compound & symmetry & theory & remark & result \\
\hline
Li$_{4}$Ni$_{3}$Ti$_{3}$Ta$_{2}$O$_{16}$ & P1, triclinic & ML-r2SCAN+U & - & modulus of rigidity 75 GPa \\
Pm-3m LaZn(110) on R-3m BaNiF6(11-20) & - & ML-r2SCAN+rVV10 with HSE06 band edges & this method failed a lab check & n-type Schottky barrier 0.4 eV \\
Nb$_{2}$PdSe$_{7}$ bilayer & - & ML-r2SCAN+rVV10 & this method failed a lab check & ideal work of separation 0.35 J/m^2 \\
single-layer tungsten diselenide in contact with zirconium nitride (100) & - & ML-r2SCAN+rVV10 with HSE06 band edges & this method failed a lab check & n-type Schottky barrier 0.3 eV \\
Yb$_{3}$Cu$_{8}$ & Immm, orthorhombic & ML-DFT (r2SCAN) & - & heat of formation -0.2 eV/atom \\
amorphous 57.5Al$_{2}$O$_{3}$·31.1B$_{2}$O$_{3}$·11.3GeO$_{2}$ & - & ML-r2SCAN+rVV10 & a learned potential made the glass & Young's modulus (Y) 114 GPa \\
monolayer SnO on Pt(110) & - & ML-r2SCAN+rVV10 with HSE06 band edges & this method failed a lab check & n-type Schottky barrier 2.2 eV \\
junction between Si$_{0.375}$Ge$_{0.5625}$Sn$_{0.0625}$ and Si$_{1-x}$Ge$_{x}$ (x = 0.53125), (001) orientation, at the in-plane lattice constant of In$_{0.25}$Al$_{0.75}$As & - & ML-HSE06 + SOC & this method failed a lab check & ΔE$_{c}$ (Si$_{0.46875}$Ge$_{0.53125}$ relative to Si$_{0.375}$Ge$_{0.5625}$Sn$_{0.0625}$) -0.2 eV \\
amorphous Ti50As29Y21 oxynitride with 32% N & - & ML-DFT (r2SCAN) & a learned potential made the glass & predicted electronic gap counting tail states 2.2 eV \\
amorphous 50.6SiO$_{2}$·37.1HfO$_{2}$·6.7Ta$_{2}$O$_{5}$·5.6Al$_{2}$O$_{3}$ & - & ML-DFT (r2SCAN) & a learned potential made the glass & dielectric constant κ (static) 9 \\
NiSe$_{2}$O$_{7}$ (001) surface & P2$_{1}$, monoclinic & an ML model of the study of adsorption in HSE06 (starting from r2SCAN's structures) & - & NH$_{3}$ adsorption energy (HSE06) -1.4 eV \\
Mg0.375Cd0.1875Zn0.4375O/GaN on ZnO(10−10) & - & ML-HSE06 + SOC & this method failed a lab check & ΔE$_{v}$ (Mg$_{0.375}$Cd$_{0.1875}$Zn$_{0.4375}$O relative to GaN) -0.3 eV \\
amorphous 55ZrO$_{2}$·25Al$_{2}$O$_{3}$·20HfO$_{2}$ & - & ML-r2SCAN with HSE06's shift & a learned potential made the glass; this method failed a lab check & predicted Tauc-plot optical bandgap 5.4 eV \\
Fm-3m CaF2(110) on I-43m Pd16S7(110) & - & ML-r2SCAN+rVV10 & this method failed a lab check & work of separation W$_{sep}$ 0.8 J/m^2 \\
palladium (111) on a berlinite-type gallium phosphate (01−12) substrate & - & ML-r2SCAN+rVV10 & this method failed a lab check & work of separation W$_{sep}$ 0.9 J/m^2 \\
Pd$_{3}$Y in contact with a-HfO$_{2}$ & - & ML-DFT (r2SCAN) & a learned potential made the glass; this method failed a lab check & effective work function (EWF) 4.1 eV \\